# Neural-network predictions for materials that may not exist (not first-principles results)

At the ML-r2SCAN meta-GGA level, Li4Ga3Si3O12Br in P-43n shows a bulk modulus B of 61 GPa.

At the ML-r2SCAN meta-GGA level, Ir3Cr2N in P63/mmc, No. 194 shows a bulk modulus B of 290 GPa.

At the ML-r2SCAN meta-GGA level, PbSiO4 in Pbcn, No. 60 shows a bulk modulus B of 183 GPa.

According to ML-r²SCAN+rVV10, Y2La3Se6 in R-3m, No. 166 has a bulk modulus B of 52 GPa.